Predictions of a model fitted to DFT for materials that may not exist (not simulated directly)

orthorhombic Rb₂NpOCl₅ (Pna2₁, #33); ML-r2SCAN+rVV10 shifted to the HSE06 gap; ideal solar cell efficiency for a 0.5 μm thick absorber with direct absorption only: 0 %
cubic Tl₂MgNiF₆ (Fm3̄m, #225); ML-r2SCAN+U shifted to the HSE06 gap; ideal solar cell efficiency for a 0.5 μm thick absorber with direct absorption only: 0 %
triclinic SrZn₂(AsO₄)₂ (P1̄, #2); ML-r2SCAN shifted to the HSE06 gap; ideal solar cell efficiency for a 0.5 μm thick absorber with direct absorption only: 0 %
Ba2SiTe2S2 (P21/m); ML-r2SCAN+rVV10 shifted to the HSE06 gap; ideal solar cell efficiency for a 0.5 μm thick absorber with direct absorption only: 5 %